ML estimates for real and hypothetical materials (not calculations):

With ML-r²SCAN+rVV10, we obtain for AgLaOS(001) on top of Na2SnCl6(100) [Fm-3m] (remark: this method failed a lab check) a work per unit area to separate the interface into two free surfaces of 0.43 J/m².

With ML-DFT (r2SCAN), we obtain for Ca6Mg7 (Cmme) a G of 13.0 GPa.